In place of calculations or measurements, all entries below give a machine-learned model's estimate of what the named method would yield. Some random noise has been added.

For the binding energy (energy released when two neutral defects form a neutral pair) for the nearest-neighbour pair of the gold adatom and the hydrogen adatom in monolayer WS2, the ML-predicted DFT-HSE06 value is 3.0 eV.
For a complex of a vanadium-on-Al substitution and Pt at an interstitial site in corundum (aluminium oxide), the binding energy of the complex (isolated defects minus complex) for neutral pair from neutral constituents at the ML-predicted DFT-HSE06 level of theory is 2.6 eV.
Checked the ML-predicted DFT-r2SCAN relaxed separation work for PdCoO2(01-12) covered first with 9.7e14 atoms/cm² of carbon and then with CuPd(110) (remark: not checked against measurements) and got about 1.02 J/m^2.
In the case of the defect in diamond cubic Si (Fd-3m) made by adding a single palladium interstitial to a cluster of two Te substituted next to a vacancy, the interstitial trapping energy (energy before capture minus energy after, neutral charge states throughout) from ML-predicted DFT-HSE06 is 2.5 eV.
Modelling one arsenic atom in place of a host Si atom at the interface of Si(001) with an overlayer of Hf2Cu (remark: an idealized interface) with ML-predicted DFT-r2SCAN, one finds that the segregation energy (dopant energy at the best interface site minus that inside the semiconductor) is about -1.3 eV.
This section concerns the Zn_Si substitutional defect at an interface site in the Sr5Ge3/Si(110) stack (remark: an idealized interface), whose best-site segregation energy (interface minus semiconductor interior) in ML-predicted DFT-r2SCAN is -2.46 eV.
If you need the pairing energy for neutral pair from neutral constituents (positive if bound) for Li on Al's site next to interstitial Zn in rhombohedral LaAlO3 (R-3c), ML-predicted DFT-HSE06 gives 6.76 eV.
Within the ML-predicted DFT-r2SCAN approximation, the work of separation after relaxation for the W(110)/β-gallia-structured Ga2O3(100) interface with boron at 8.5 atoms per nm² (remark: not checked against measurements) takes the value about 0.71 J/m^2.
At the ML-predicted DFT-HSE06 level, the binding energy (positive if they attract) (between neutral defects) for a P dopant on a Ge site complexed with a Sb dopant on a Ge site in zinc-blende SiGe (an ordered alloy) is 0.6 eV.
With exchange and correlation described by ML-predicted DFT-HSE06, the binding energy (neutral defects, energy cost of separating the pair) for the Zr–Zn complex (Zr_i–Zn_i) in C-type Y2O3 is 1.1 eV.
